These notes report only estimates from a machine-learned model of what the named methods would give, not calculations or measurements. Some random noise has been added.

Based on ML-estimated r2SCAN, the bulk-to-interface transfer energy (dopant energy at the best interface site minus that in the semiconductor) for a substitutional P atom at the junction of NbCo2Ga and Si(001) (remark: an idealized interface) is estimated at about -1.1 eV.
At the ML-estimated r2SCAN level, the solute segregation energy (energy with the dopant at its preferred interface site less that with it in the semiconductor) for Mg occupying one Si site at the plane of contact between Ru and Si(110) (remark: an idealized interface) is about -3.53 eV.
The segregation energy that ML-estimated r2SCAN assigns to one Ta atom in an interstitial position at the Ge(110) face beneath a layer of Re (remark: an idealized interface) is about -3.2 eV.
At the ML-estimated r2SCAN level, the segregation energy (dopant energy at the best interface site minus that inside the semiconductor) for the amorphous Al0.6Hf0.4O1.7/SiGe(001) interface with Bi occupying one Si site (remark: an idealized interface; a learned potential made the glass) is -0.7 eV.
As for an extra Mo atom between lattice sites at the junction of PtSi and Ge(111) (remark: an idealized interface), the bulk-to-interface segregation energy with ML-estimated r2SCAN comes out at -1.9 eV.
We consider Bi at a site normally held by Si at the interface of Na on SiGe(001) (remark: an idealized interface), for which the ML-estimated r2SCAN energy of segregation (dopant at the optimal interface site minus dopant in the semiconductor) is -1.2 eV.
Estimated interfacial segregation energy (energy at the preferred interface site, taking the semiconductor interior as zero) for Mg occupying one Si site at the boundary between Si(001) and a film of amorphous Hf0.6Mg0.4O1.6 (remark: an idealized interface; a learned potential made the glass) (ML-estimated r2SCAN): about -2.09 eV.
